These calculated values have been blurred a little, so none is exact

- HfO2 [Pca21], H at an interstitial site next to the Ti_Hf substitutional defect: approximate HSE06 CBM-referenced depth of ε(+2/+1) 5.2 eV